Zr3VSb4 (C2) | ML-r2SCAN | solar absorptance α_s (opaque): 49.5 %
Ba3Pt4 (Immm) | ML-r2SCAN | solar absorptance α_s (opaque): 57.9 %
Ba2CaAsN (P4/mmm) | ML-r2SCAN+rVV10 | solar absorptance α_s (opaque): 70.9 %
La3Pd4Al2 (C2/m) | ML-r2SCAN | solar absorptance α_s (opaque): 39.6 %
CaScPt2Zn (Fm-3m) | ML-r2SCAN | solar absorptance α_s (opaque): 39.4 %
Y2FeZn3 (Pmm2) | ML-r2SCAN | solar absorptance α_s (opaque): 36.0 %
Ca6In5Sn (Cmmm) | ML-r2SCAN | solar absorptance α_s (opaque): 32.1 %
ordered SrGe0.5Si0.5 (Amm2) | ML-r2SCAN | solar absorptance α_s (opaque): 62.5 %
La3ZrGa2 (P4/mmm) | ML-r2SCAN | solar absorptance α_s (opaque): 36.3 %
LaYAl5Pt3 (Amm2) | ML-r2SCAN | solar absorptance α_s (opaque): 42.4 %
Ti2Rh2In (C2/m) | ML-r2SCAN | solar absorptance α_s (opaque): 44.3 %
ScRaBC (P4/nmm) | ML-r2SCAN | solar absorptance α_s (opaque): 56.8 %
La3InSn4 (Fmm2) | ML-r2SCAN | solar absorptance α_s (opaque): 45.0 %
La2Zn2Al3 (Cmcm) | ML-r2SCAN | solar absorptance α_s (opaque): 40.5 %
Ca7Ge3N2 (I4/mmm) | ML-r2SCAN | solar absorptance α_s (opaque): 65.9 %
BaNiCuIn2 (I-4m2) | ML-r2SCAN | solar absorptance α_s (opaque): 39.1 %
CaScCo2 (P4/mmm) | ML-r2SCAN | solar absorptance α_s (opaque): 45.4 %
MgAu2Sn (Fm-3m) | ML-r2SCAN | solar absorptance α_s (opaque): 19.9 %
ScCdSn (I4/mmm) | ML-r2SCAN | solar absorptance α_s (opaque): 44.7 %
La2RhPdZn (P2_1/m) | ML-r2SCAN | solar absorptance α_s (opaque): 43.6 %
Zr5Au4 (P6_3/mcm) | ML-r2SCAN | solar absorptance α_s (opaque): 40.2 %
InPd2Ga (P63/mmc) | ML-r2SCAN | solar absorptance α_s (opaque): 36.6 %
Sm7Mg15In3Rh3 (Pc) | ML-r2SCAN | solar absorptance α_s (opaque): 36.3 %
La3PbO (Pm-3m) | ML-r2SCAN+rVV10 | solar absorptance α_s (opaque): 41.9 %
La4Ni3Sn3Ir4 (I4_1md) | ML-r2SCAN | solar absorptance α_s (opaque): 44.6 %
SrCo4B6 (Cmmm) | ML-r2SCAN | solar absorptance α_s (opaque): 45.6 %
PdAg2Cd (Fm-3m) | ML-r2SCAN | solar absorptance α_s (opaque): 21.5 %
CaCuAl3 (Pnma) | ML-r2SCAN | solar absorptance α_s (opaque): 38.2 %
La4CoZn (C2/c) | ML-r2SCAN | solar absorptance α_s (opaque): 35.4 %
MgSi2Pd15Au3 (P4/n) | ML-r2SCAN | solar absorptance α_s (opaque): 35.0 %
La2Tl9Se7S4 (P4/mbm) | ML-r2SCAN+rVV10 | solar absorptance α_s (opaque): 66.9 %
ZnPdCu (P3) | ML-r2SCAN | solar absorptance α_s (opaque): 31.3 %